ML estimates for possibly hypothetical materials:

Compound  Theory  Remark  Hole injection barrier [eV]
RhSn2/AlGaN2(000-1) Schottky junction  ML-r2SCAN with HSE06 band edges  this method failed a lab check  1.5
LaB6/AlN(000-1) Schottky junction  ML-r2SCAN with HSE06 band edges  this method failed a lab check  3.0